Surrogate-model predictions

compound, functional, remark, result
MgCu2-type YNi₂ (100)/orthorhombic Ti₃B₄ (001) stack, ML-estimated r2SCAN+rVV10, -, interface separation energy 3.3 J m⁻²
CoAl (110) in contact with polar orthorhombic hafnia-type ZrO₂ (110), ML-estimated r2SCAN+rVV10, this method failed a lab check: a work of adhesion's change between two substrates, work of interfacial separation per unit area 1.8 J m⁻²
tetragonal Hf₃Ge₂ (100)/Co2Si-type Ni₂Ge (100) stack, ML-estimated r2SCAN+rVV10, -, interface separation energy 4.2 J m⁻²
P63/mmc Ru(10-11) on Pnma PbBr2(001), ML-estimated r2SCAN+rVV10, this method failed a lab check: work of separation, interface separation energy 1.1 J m⁻²
3C-Ag (110)/rhombohedral AlF₃ (101̄4) stack, ML-estimated r2SCAN+rVV10, this method failed a lab check: work of separation, interface separation energy 0.4 J m⁻²
tetragonal FePd (001)/orthorhombic CdP₂ (110) stack, ML-estimated r2SCAN+rVV10, this method failed a lab check: work of separation, interface separation energy 2.5 J m⁻²
orthorhombic Ru₄Si₃ (001)/MoSi2-type OsAl₂ (001) stack, ML-estimated r2SCAN+rVV10, this method failed a lab check: work of separation, interface separation energy 3.3 J m⁻²
Ca (001) in contact with AlF₃ (112̄0), ML-estimated r2SCAN+rVV10, this method failed a lab check: a work of adhesion's change between two substrates, work of interfacial separation per unit area 0.7 J m⁻²